README: all listed values are machine-learned estimates of what the stated method would give and should not be cited as calculations or measurements. Some random noise has been added.

For the defect binding energy (pair and separate parts all uncharged, positive means bound) for a pair of adjacent defects in germanium comprising Pd at an interstitial site and the Mo_i defect, the ML-predicted HSE06 value is 0.9 eV.
Density functional theory with ML-predicted HSE06 puts the pair binding energy for Ba substituting for Ge and the C interstitial in adjacent positions in the SiGe (F-43m) lattice (remark: all defects neutral) at 1.85 eV.
For a vacant site bordered by one C and one Al in substitutional positions in Ge (Fd-3m), the ML-predicted HSE06 cluster binding energy (isolated neutral vacancy and dopants minus the neutral cluster) is about 1.0 eV.
The value we adopt for the ML-predicted r2SCAN dopant segregation energy of substitutional As at the Si(111) face beneath a layer of Ni2B (relaxed from COD 1511265) (remark: an idealized interface) is -1.0 eV.
The predicted binding energy (separated minus paired, all defects neutral) for the nearest-neighbour configuration of a single Na interstitial and the Si_Ge substitutional defect in Ge, using ML-predicted HSE06, is about 0.30 eV.
The ML-predicted r2SCAN number for the relaxed adhesion energy (work per area to split the interface, minimized over which surface keeps the impurity) of Cu(111) in contact with lithium metasilicate-type Li2SiO3(100) across an interface containing B at an areal density of 6.7 nm^-2 (remark: not checked against measurements) is about 1.0 J/m².
In the case of interstitial Zr at the interface that Ge(111) forms with Nb (bcc) (remark: an idealized interface), the segregation energy from ML-predicted r2SCAN is -3.50 eV.
What does ML-predicted r2SCAN give for the interface segregation energy (lowest-energy interface site minus semiconductor bulk site) of an extra Au atom between lattice sites at an interface site in the CaAl2 (relaxed from COD 1010450)/Si(111) stack (remark: an idealized interface)? -2.4 eV.
At the ML-predicted HSE06 level, the neutral binding energy (referenced to the two isolated neutral defects, positive if pairing is favoured) for the Sb_Si substitutional defect adjacent to a substitutional Cl atom in silicon is 1.32 eV.
The ML-predicted HSE06 functional places the defect-defect binding energy for a single Ti atom replacing B adjacent to substitutional H on the As site in zinc-blende BAs (remark: all defects neutral) at about 4.1 eV.
For the minimum segregation energy (interface minus semiconductor interior, at the most favourable site) of an interstitial Ni atom placed at the amorphous Ti0.6Zn0.4O1.6-on-SiGe(001) interface (remark: an idealized interface; a learned potential made the glass), ML-predicted r2SCAN yields -0.1 eV.
In this work, the binding energy (separated minus paired, all defects neutral) for Be substituting for Ge next to Hf at an interstitial site in Ge at the ML-predicted HSE06 level is 2.0 eV.
In ML-predicted HSE06, the pair binding strength (energy by which the neutral pair lies below its separate neutral constituents) associated with substitutional O on the As site directly beside the Sb-on-B substitution in BAs (F-43m) is 3.6 eV.
Density functional theory with ML-predicted HSE06 puts the neutral complex binding energy for the first-neighbour pair formed by the Be-on-Ge substitution and one Br atom in place of a host Si atom in SiGe at about 2.9 eV.
ML-predicted r2SCAN+rVV10 predicts the film-substrate work of separation (including relaxation, with the impurity remaining on the surface where it is more stable) for Cr(110) on CrB-type NbB(111) with 9.7 Cr atoms per square nanometre trapped beneath the film (remark: this method has passed no lab check, and failed one on pairs that react) to be about 4.3 J/m2.
The ML-predicted r2SCAN number for the relaxed film-substrate work of separation of TiN(001)/Ti-ended Ti3SiC2(0001) (312 MAX structure) with 1.2e15 atoms/cm² of Mg between film and substrate (remark: not checked against measurements) is 0.7 J/m2.
The ML-predicted HSE06 number for the binding energy (energy released when two neutral defects form a neutral pair) of substitutional Sr on the Ca site immediately neighbouring a single Br atom replacing F in fluorite CaF2 is 0.6 eV.
The ML-predicted HSE06 number for the trapping energy (energy released when the neutral cluster binds one more neutral interstitial) of Ge (Fd-3m) containing an interstitial Mn atom attached to a cluster of one Ga substituted next to a vacancy is 3.4 eV.
